Properties predicted by machine learning (not first-principles results).

ML-DFT-r2SCAN predicts that hexagonal Ga2 Ge1 Ti6 (P-62m) has an absorption cross section per unit volume of a small sphere in water from 700 to 1350 nm of 4.52 μm²/μm³. ML-DFT-r2SCAN gives orthorhombic Co2 In1 Sc2 (Immm) a Fermi velocity vF (rms) of 3.35 ×10⁵ m/s. ML-r2SCAN+rVV10 and r2SCAN gives NaScHfSe4 (P21/m) an intensity of the strongest infrared line of 688 km/mol. ML-r2SCAN+U predicts that orthorhombic Cr2 Ni1 O6 Pb1 (Pccm) (T = 300 K) has a median phonon lifetime (heat-carrying modes) of 12.8 ps. ML-r2SCAN+rVV10 shifted to the HSE06 gap gives triclinic As1 Cs3 H4 Hg1 I6 (P1) a long-wavelength refractive index of 2.00. ML-r2SCAN shifted to the HSE06 gap predicts that Tl2CaF4 (I4/mmm) has an estimated absorption onset energy minus bandgap of 0.054 eV. ML-r2SCAN+rVV10 predicts that triclinic F24 Fe1 Hf5 (P-1) has a cohesive energy (E_coh) of 5.76 eV/atom. ML-DFT-r2SCAN predicts that Ti2Co3Zr (P63/mmc) has a Debye-averaged speed of sound of 2.90 km s⁻¹. ML-DFT-r2SCAN gives the (01-12) surface of Al2S3 (R-3c) an energy of occupied surface states above the valence band maximum of 0.286 eV. ML-DFT-HSE06 gives orthorhombic Au5 K2 O1 Tc1 (Pnma) an estimated band gap including spin-orbit coupling of 0.47 eV. ML-DFT-r2SCAN predicts that tetragonal Ba2 Ni9 Rh1 (P4/mmm) has a θCW of 533 K. ML-DFT-r2SCAN predicts that tetragonal C1 O4 Ta1 (I4_1md) has a hole effective mass along c of 2.79 m_e. ML-DFT-r2SCAN predicts that monoclinic Ba3 Cd1 O9 Pt2 (C2/m) has a universal anisotropy of 0.30. ML-r2SCAN+rVV10 gives amorphous B81Hf19 oxide (remark: a learned potential made the glass) a mean bond distance of 1.618 Å. ML-DFT-r2SCAN gives Y3RuGa3 (C2/m) a mean imaginary dielectric constant ε₂ due to interband transitions at wavelengths of 800 to 2500 nm of 34.0. ML-DFT-r2SCAN gives hexagonal B1 Ge3 Sc5 (P6_3/mcm) an αs (opaque sample) of 49.7 %.